{"compound": "Amm2 BaTiO3(100) grown on Ia-3 Dy2O3(110)", "method": "ML-r2SCAN+rVV10", "remark": "this method failed a lab check", "ideal work of separation [J m-2]": 2.1}